Output of a DFT surrogate for real and hypothetical materials (not simulated directly):

AlInAs2(112) [zincblende (110)] grown on CaMg2Bi2(10-11) by ML-r2SCAN+rVV10 with HSE06 band edges => ΔEv (AlInAs2 relative to CaMg2Bi2) -1.11 eV
ZnTe(110) grown on AlInN2(010) [wurtzite (10-10)] by ML-r2SCAN+rVV10 with HSE06 band edges => ΔEv (ZnTe relative to AlInN2) 1.19 eV
AlInAs2(100) [zincblende (110)] grown on TiO2(100) (P42/mnm) by ML-r2SCAN+rVV10 with HSE06 band edges => ΔEv (AlInAs2 relative to TiO2) 2.75 eV
YN(100) grown on SrTiO3(100), coincidence cell 2 by ML-r2SCAN+rVV10 with HSE06 band edges => ΔEv (YN relative to SrTiO3) 1.64 eV